Surrogate-model predictions

Zr2Se(010) [Pnnm]/As(0001) [R-3m] interface by surrogate r²SCAN+rVV10 → work of interfacial separation 1.76 J/m²
C2/m NbTe2(20-1) on P213 PtAl(100) by surrogate r²SCAN+rVV10 → work of interfacial separation 0.93 J/m²